Machine-learning estimates, not calculations

wurtzite AlN, vacancy of N next to interstitial K
functional: estimated HSE06
remark: shallow levels aren't counted
(0/-1) level measured from the valence band maximum: 4.67 eV

monoclinic ZrO2 (P21/c), Ga substituting for Zr paired with P at an O site
functional: surrogate HSE06
remark: shallow levels aren't counted
transition level above valence band (+4/+2): 2.4 eV

monoclinic HfO2 (P21/c), Na interstitial paired with Lu on the Hf sublattice at nearest-neighbour distance
functional: ML-predicted HSE06
binding energy for all-neutral constituents: 5.35 eV

α-Al2O3, first-neighbour pair formed by the Ga_Al substitutional defect and a single Mn interstitial
functional: surrogate HSE06
remark: shallow levels aren't counted
ε(+2/+1) referenced to the valence band edge: 3.43 eV